ML estimates for possibly hypothetical materials (not calculations).

When americium(III) oxybromide (AmOBr) in P4/nmm, tetragonal is calculated with ML-PBEsol+U, the static relative permittivity is 15.8.

We ran ML-DFT-HSE06 on the (100) surface plane of SrCaGe in Pnma, orthorhombic (from the bulk band edges) and found that its ionization potential is 2.36 eV.

When the rubidium chloride (100)/Na₂HgO₂(001) heterojunction is calculated with ML-r2SCAN+rVV10 with HSE06 band edges, the valence-band edge of RbCl above that of Na₂HgO₂ is -2.30 eV.

We ran ML-DFT-r2SCAN on a-Si₀.₅₈Ta₀.₄₂O₁.₉₆N₀.₁₇ (remark: a learned potential made the glass) and found that its estimated band gap including tail states is 3.18 eV.

When Eu7Ga3B7Ir23 in C2/m is calculated with ML-DFT-r2SCAN, the estimated band gap E_g is 0.00 eV.

When Nd₃Mn₂V₂Cr₄Te₁₆ in P4/mmm, tetragonal is calculated with ML-DFT-r2SCAN, the plasma frequency is 1.85 eV.

When the interface between ZrCr₂ and silicon(100), with Hf segregation is calculated with ML-r2SCAN with HSE06 band edges (remark: this method failed a lab check), the n-type barrier height is 0.33 eV.

When the junction between Al₀.₈₁₂₅Ga₀.₁₈₇₅As₀.₀₆₂₅P₀.₉₃₇₅ and In₀.₀₆₂₅Al₀.₉₃₇₅As₀.₁₂₅P₀.₈₇₅ (substrate: GaAs(001)) is calculated with ML-HSE06+SOC (remark: this method failed a lab check), the valence-band edge of Al₀.₈₁₂₅Ga₀.₁₈₇₅As₀.₀₆₂₅P₀.₉₃₇₅ above that of In₀.₀₆₂₅Al₀.₉₃₇₅As₀.₁₂₅P₀.₈₇₅ is 0.06 eV.

When amorphous Rh0.8Zr0.2O1.6 on 3C-SiC is calculated with ML-r2SCAN with hybrid band edges (remark: a learned potential made the glass; this method failed a lab check), the ΔE_c (Rh₀.₈Zr₀.₂O₁.₆ relative to 3C-SiC) is 0.67 eV.

We ran ML-DFT-r2SCAN on La₂Ti₂O₅S₂ in C2/m, monoclinic and found that its clamped-ion dielectric permittivity ε(∞) is 6.07.

When P4/nmm LaCuOS(102) on Fd-3m Ge(111) is calculated with ML-r2SCAN+rVV10 (remark: this method failed a lab check), the interfacial work of separation is 1.18 J/m2.

When the (331̄) surface plane of Hg₂CdTe₃ in Cc, monoclinic is calculated with ML-DFT-r2SCAN, the surface energy per unit area is 0.20 J/m2.

When Mg4OF6 in P63mc is calculated with ML-r2SCAN+rVV10, the hole mass is 12.1 mₑ.

When Ni(111) on Y2SiO5(−111) (X2 oxyorthosilicate structure) is calculated with ML-r2SCAN+rVV10 (remark: this method failed a lab check), the interfacial work of separation is 1.27 J/m2.

We ran ML-DFT-r2SCAN on Y8C3Se4Te in R-3m and found that its plasma frequency is 3.00 eV.

We ran ML-r2SCAN and r2SCAN+rVV10 on Sr₂CrInS₅ in P1, triclinic and found that its static relative permittivity is 14.1.

We ran ML-DFT-PBEsol on Ba₈InSn₂ in C2/m, monoclinic and found that its ρ(300 K) is 190 μΩ·cm.

We ran ML-DFT-r2SCAN on Mn₂VGa₁₀Rh₆ in Fm3̄m, cubic and found that its ρ(300 K) is 41.2 μΩ·cm.

When tantalum pentoxide (100) covered by bismuth ruthenate (111), fit 2 is calculated with ML-r2SCAN+rVV10 with HSE06 band edges (remark: this method failed a lab check), the n-type barrier height is 1.52 eV.

We ran ML-DFT-PBEsol on K₃Sc(BO₃)₂ in Pnnm, orthorhombic and found that its rigidity modulus is 30.6 GPa.

We ran ML-r2SCAN+rVV10 on the (10-10) surface of ZnSe in P3121 and found that its surface energy per unit area is 0.48 J/m2.

When a dilute Zr solute in P in Cmce is calculated with ML-r2SCAN+rVV10, the enthalpy of dissolution of the solute from its elemental form is -1.00 eV.

We ran ML-r2SCAN+rVV10 on the (010) surface plane of Sr₂SbN₃ in C2/c, monoclinic and found that its ionization potential is 2.85 eV.

We ran ML-DFT-r2SCAN on Sr₈Ca₁₂Sb₁₅Rh₅ in C2/c, monoclinic and found that its formation energy is -1.10 eV/atom.

When Ti₅MnCo₆ in Cmmm, orthorhombic is calculated with ML-DFT-r2SCAN, the plasma frequency is 3.38 eV.

We ran ML-r2SCAN+U on BaCoTiO5 in P-1 and found that its electron effective mass m* is 8.2 mₑ.

When SrLaAlTiO₆ in P4mm, tetragonal (temp. 300 K) is calculated with ML-DFT-r2SCAN, the phonon thermal conductivity of the isotopically pure crystal is 7.1 W/(m K).

We ran ML-r2SCAN+U on Mg₁₀Mn₃MoO₁₆ in R3̄m, rhombohedral (temp. 300 K) and found that its phonon thermal conductivity of the isotopically pure crystal is 9.7 W/(m K).

We ran ML-DFT-r2SCAN on Zr(O₂)(SO₄) in Pnma, orthorhombic and found that its electron effective mass m* is 1.62 mₑ.

When amorphous Ba93Co7 oxide is calculated with ML-r2SCAN+rVV10 (remark: a learned potential made the glass), the ρ is 5.53 g/cm^3.

When Sr₂In₃Ge in Cm, monoclinic is calculated with ML-DFT-r2SCAN, the estimated band gap E_g is 0.00 eV.

When H6C4S2N4O3 in P1 is calculated with ML-DFT-r2SCAN, the rigidity modulus is 7.4 GPa.